Machine-learning estimates, not calculations

compound  method  remark  work of separation [J/m²]
Pb (001)/PbF2 (110)  ML-r2SCAN+rVV10  this method failed a lab check: a work of adhesion's change between two substrates  0.33
Fm-3m Au(100) on I4/mcm Ni2B(211)  ML-r2SCAN+rVV10  -  3.05
Au(111) on Pd2Si(11−21) (Fe2P structure)  ML-r2SCAN+rVV10  this method has passed no lab check, and failed one on pairs that react  2.26
Pm-3m RuAl(111) on C2/m TaSb2(10-1)  ML-r2SCAN+rVV10  -  3.43
C15 YRh2 (110) with a cubic YSb (100) overlayer  ML-r2SCAN+rVV10  -  2.33
trigonal Ag2BaS2 (0001) with a hexagonal Zr3Al3C5 (0001) overlayer  ML-r2SCAN+rVV10  this method failed a lab check: work of separation  1.31
Pbcn Mo2C(101) on Fm-3m Co2MnSi(111)  ML-r2SCAN+rVV10  -  4.81
tetragonal TaAs (103) with a B2 HoRh (110) overlayer  ML-r2SCAN+rVV10  -  2.59
Fm-3m Co(111) on P63mc BeO(10-10)  ML-r2SCAN+rVV10  this method failed a lab check: work of separation  0.98
hexagonal WC (11-20) with a tetragonal MoO2 (100) overlayer  ML-r2SCAN+rVV10  -  4.11
Pa-3 PdAs2(110) on P-3m1 Sc2C(0001)  ML-r2SCAN+rVV10  -  2.96
cubic Rb2O (100) with a cubic TbHg (100) overlayer  ML-r2SCAN+rVV10  this method failed a lab check: work of separation  0.95
rhombohedral Bi4Se3 (0001) with a hexagonal Sr (0001) overlayer  ML-r2SCAN+rVV10  -  1.61
Pnma Co2Si(100) on Cmmm Nb5B6(010)  ML-r2SCAN+rVV10  -  5.95
C40 TaGe2 (0001) with a bcc Li (111) overlayer  ML-r2SCAN+rVV10  -  2.06
I-42d ZnGeP2(100) on Pm-3m K3AuO(100)  ML-r2SCAN+rVV10  -  1.34
Fm-3m NbN(100) on Pnma Co2Si(101)  ML-r2SCAN+rVV10  -  3.27
P-6m2 MoP(0001) on I4/mmm Gd2BiO2(001)  ML-r2SCAN+rVV10  -  3.41
orthorhombic MgTi2O5 (001) with a cubic SrHg (111) overlayer  ML-r2SCAN+rVV10  this method failed a lab check: work of separation  1.31
zinc-blende ZnTe (110) with a cubic V3Sb (110) overlayer  ML-r2SCAN+rVV10  this method failed a lab check: work of separation  2.75
B2 VTc (111) with a tetragonal YB4 (001) overlayer  ML-r2SCAN+rVV10  -  4.98
NiAl(110) on In2O3(01−12) (corundum structure)  ML-r2SCAN+rVV10  this method failed a lab check: a work of adhesion's change between two substrates  2.03
rhombohedral RhF3 (01-12) with an orthorhombic Cu3Sn (100) overlayer  ML-r2SCAN+rVV10  this method failed a lab check: work of separation  1.84
orthorhombic LaYO3 (001) with a tetragonal HfO2 (100) overlayer  ML-r2SCAN+rVV10  -  2.61